ML estimates for materials that may not exist

[ML-r²SCAN+rVV10] W (100)–PtTe2 monolayer interface: unrelaxed work of separation = 3.24 J/m²
[ML-r²SCAN+rVV10] Tl (10-10)–WSSe monolayer (Se side down) interface: unrelaxed work of separation = 0.37 J/m²
[ML-r²SCAN+rVV10] Mg (0001)–antimonene monolayer interface: unrelaxed work of separation = 0.48 J/m²
[ML-r²SCAN+rVV10] Ag (100)–Bi2Se3 monolayer interface: unrelaxed work of separation = 0.83 J/m²
[ML-r²SCAN+rVV10] graphite–TiS3 monolayer interface: unrelaxed work of separation = 0.33 J/m²
[ML-r²SCAN+rVV10] V (110)–h-BN monolayer interface: unrelaxed work of separation = 1.57 J/m²
[ML-r²SCAN+rVV10] monolayer α-In2Se3 (tetrahedral In down) on Ca2N: unrelaxed work of separation = 3.06 J/m²
[ML-r²SCAN+rVV10] VSe2–GaS monolayer interface: unrelaxed work of separation = 0.26 J/m²
[ML-r²SCAN+rVV10] Sb (0001)–HfS2 monolayer interface: unrelaxed work of separation = 0.25 J/m²
[ML-r²SCAN+rVV10] TiTe2–MoSSe monolayer (S side down) interface: unrelaxed work of separation = 0.28 J/m²
[ML-r²SCAN+rVV10] monolayer PbI2 on Ca2N: unrelaxed work of separation = 2.64 J/m²
[ML-r²SCAN+rVV10] Pd (110)–GeS monolayer interface: unrelaxed work of separation = 3.46 J/m²
[ML-r²SCAN+rVV10] Al (110)–HfS2 monolayer interface: unrelaxed work of separation = 0.73 J/m²
[ML-r²SCAN+rVV10] monolayer Sb2Te3 on Td-MoTe2: unrelaxed work of separation = 0.27 J/m²
[ML-r²SCAN+rVV10] monolayer ZrS3 on graphite: unrelaxed work of separation = 0.32 J/m²
[ML-r²SCAN+rVV10] W (110)–GeSe monolayer interface: unrelaxed work of separation = 4.05 J/m²